Surrogate-model predictions

| Crystal | Functional | Separation work [J/m^2] |
|---|---|---|
| ZrRh₃(111) on a ScAl₃(100) substrate | ML-predicted r²SCAN+rVV10 | 4.42 |